Calculated results with some random noise added

Mn migration by the interstitial mechanism in ZnS (F-43m) (zinc-blende, charge +2, unpaired electrons: 5) was studied in approximate r2SCAN, where its migration barrier (in all three dimensions) equals 0.66 eV.